ML-r2SCAN predicts that Sc2MgCaPd (P4/mmm) has an interband ε2 (1.5 eV) of 17.4.
ML-r2SCAN+U shifted to the HSE06 gap gives RaZn2F6 (P-31m) a Abbe number of 92.
ML-r2SCAN predicts that Ba6TeSe5 (C2/m) has a r2SCAN gap without the coupling of 2.29 eV.
ML-r2SCAN gives MgF2 (magnesium fluoride) (P2_1/c) (at 300 K) an isochoric heat capacity of 3.06 MJ/(m³ K).
ML-r2SCAN gives Y7BeSb7Au15 (P4/mmm) a states at the Fermi level of 0.293 per eV per atom.
ML-r2SCAN predicts that HfPd3Au2 (Cmmm) has a resistivity times mean free path of 19.3 ×10⁻¹⁶ Ω m².
ML-r2SCAN gives AuAsBr (P2_1) an elastic constant (C13) of 18 GPa.
ML-r2SCAN+rVV10 with HSE06 band edges predicts that Fm-3m Rb2O(111) on R-3m Ba3Nb2O8(0001) has a conduction offset (film less substrate) of -1.05 eV.
ML-HSE06 predicts that LaSeF7 (P21/m) has a birefringence of 0.066.
ML-r2SCAN+SOC predicts that Cs2MgNiO6 (P42/mcm) has a conduction spin splitting coefficient α of 0.0000 eV Å.
ML-r2SCAN predicts that LaGa2Ni2B2N3 (I4/mmm) has a least unscreened plasma energy over polarisations of 2.77 eV.
ML-r2SCAN gives Mg2Al2ZrO7 (P21) a mean longitudinal polar phonon of 78.5 meV.
ML-r2SCAN predicts that HfTa2W4 (I4/mmm) has an elastic constant (C33) of 371 GPa.
ML-r2SCAN predicts that SrScPd (Pnma) has a wavelength (dip in reflectance) of 412 nm.
ML-r2SCAN+rVV10 shifted to the HSE06 gap predicts that NaCl (sodium chloride) (Fm-3m) has an onset of direct absorption at 10 per μm of 7.41 eV.
ML-HSE06 predicts that Cs8SnSb4 (Fd-3m) has an estimated band gap with spin-orbit coupling of 0.67 eV.
ML-r2SCAN gives KCeTe4 (P4/nbm) a net magnetic moment of 0.001 μB per atom.
ML-r2SCAN gives Zr3AgZn2 (P4/mmm) a reflectance (dip in reflectance) of 46.6 %.
ML-r2SCAN predicts that Ta3Cu2Si8 (Cmmm) has a reflectance (650 nm) of 55.2 %.
ML-r2SCAN predicts that Sc2Pd9Zn (P4/mmm) has a colour CIELAB (L*) of 80.2.
ML-r2SCAN gives Sr2LuSbO6 (Fm-3m) an estimated least direct gap with spin-orbit coupling of 4.40 eV.
ML-r2SCAN+rVV10 gives Y4AuTeSe2 (P2/m) a rms Fermi velocity of 3.90 ×10⁵ m/s.
ML-r2SCAN+U gives Sr2NbAl2VO10 (C2/c) a vibrational free energy (298 K) of 47 meV/atom.
ML-r2SCAN predicts that Cs2RbSc3Se3O15 (P63/mmc) has a cohesive energy of 4.66 eV/atom.
ML-r2SCAN+rVV10 predicts that PbSnAs2 (C2/m) has a cohesive energy of 3.21 eV/atom.
ML-r2SCAN gives Te2Pt4Zn3Ca (P-4m2) a sunlight absorbed by an opaque piece of 47.5 %.
ML-r2SCAN predicts that Ga3WN5 (Cmc21) has a largest longitudinal e of 0.66 C/m².
ML-r2SCAN gives GdGaO3 (gadolinium orthogallate) (P6_3/mmc) a highest polar longitudinal frequency of 699 cm-1.
ML-r2SCAN gives Be2Sc2Si2O (I4/mmm) a wavelength (dip in reflectance) of 503 nm.
ML-r2SCAN predicts that Co3MnN (Pm-3m) has a reflectance (550 nm) of 49.2 %.
ML-r2SCAN gives Zr3MgNi3 (Cmcm) an interband ε2 (5 eV) of 7.59.
ML-HSE06 predicts that Li8TaNbN6 (Ibca) has an estimated least direct gap with spin-orbit coupling of 4.16 eV.